an ML model of the study of a defect (r2SCAN+rVV10, against HSE06's band edges) predicts that the point defect Ag_As in As4Te7Zn (space group P2_1/c, #14) (remark: further charges may be stable) has a ΔE_f of the defect at midgap under optimal growth conditions for its formation of 0.33 eV.
ML-r2SCAN with HSE06 band edges predicts that Sb on Si's site in Si2ON2 (space group Cmc21) (in the growth that favours it most) (remark: further charges may be stable) has a ΔH_f (E_F = E_VBM + E_g/2) of 4.53 eV.